* ordered In0.125Ga0.75Al0.125 (P1): ML-r²SCAN bulk modulus 57 GPa
* Al2O3 with a Mn3Pt overlayer: ML-r²SCAN (remark: a learned potential made the glass) unrelaxed work of separation 1.77 J/m²
* melt-quenched amorphous Sb64Se36 (at.%): ML-r2SCAN with HSE06's shift (remark: a learned potential made the glass; this method failed a lab check) estimated Tauc gap 0.45 eV
* amorphous Hf49Zr40Al11 oxynitride with 7% N: ML-r2SCAN with HSE06's shift (remark: a learned potential made the glass; this method failed a lab check) estimated Tauc gap 4.35 eV
* In0.75Ga0.25P/In0.25Ga0.75As0.6875P0.3125 on In0.375Al0.625As(001): ML-HSE06 with spin–orbit coupling (remark: this method failed a lab check) hole barrier from the first layer into the second -0.39 eV
* InSb/In0.3125Ga0.6875Sb on CdTe(110): ML-HSE06 with spin–orbit coupling (remark: this method failed a lab check) electron barrier from the first layer into the second -0.22 eV
* W2SiO6 (P63/mmc): ML-r2SCANh (remark: without LO-TO splitting) highest zone-center phonon 953 cm⁻¹
* amorphous As73Sc27 oxide: ML-r²SCAN (remark: a learned potential made the glass) formation energy -2.28 eV/atom
* InZn4Sr2Ge3 (P-4m2), (112) slab: ML-r²SCAN surface energy 0.71 J/m²
* I4/mcm Pt3Ge(112) on Fm-3m CrN(100): ML-r2SCAN+rVV10 (remark: this method failed a lab check) work of separation 2.28 J/m²
* Pd2Ir3Hg (P4/mmm): ML-PBEsol with spin–orbit coupling phonon-limited resistivity at 300 K 20.8 μΩ cm
* ordered AlAs0.5P0.5 (P-4m2), fluorine in an interstitial position (F(i)): an ML model of the study of a defect (r2SCAN, against HSE06's band edges) (remark: further charges may be stable) defect's formation energy in mid-gap, under the growth that favours it 1.86 eV
* SnAlY2 (Amm2), (111) slab: ML-r²SCAN work function 3.82 eV
* Al9Rh3Nd2 (Cmcm), (100) slab: ML-r²SCAN surface energy 1.63 J/m²
* Ta4B3 (P4122), (110) slab: ML-r²SCAN work function 4.13 eV
* film of orthorhombic Ta3N5 (110) on tetragonal AgInS2 (101): ML-r2SCAN+rVV10 with HSE06 band edges valence offset (film less substrate) -0.57 eV
* Zn (0001)/rock salt-type KCl (110): ML-r2SCAN+rVV10 with HSE06 band edges electron barrier 2.80 eV
* In5Se5Br (Pmn21): ML-r²SCAN (remark: without LO-TO splitting) highest zone-center phonon 227 cm⁻¹
* monoclinic LaTaO4 (100) contacted by monoclinic Ta2Se3 (10-1): ML-r2SCAN+rVV10 with HSE06 band edges (remark: this method failed a lab check) electron barrier 1.84 eV
* BiZr5 (C2/m): ML-r²SCAN formation energy -0.13 eV per atom
* Ta2AmDyBa4O12 (P-1): ML-r²SCAN hole mass 10.0 m_e
* InSrCl5 (C2/c): ML-r²SCAN electron effective mass 0.63 electron masses
* La5Si3/AlGaAs2 (001) interface: ML-r2SCAN with HSE06 band edges (remark: this method failed a lab check) electron barrier 0.52 eV
* Cs5Al4Fe9Ge3B2 (I-42m), (001) surface: ML-r²SCAN adsorption energy of H by r2SCAN -0.15 eV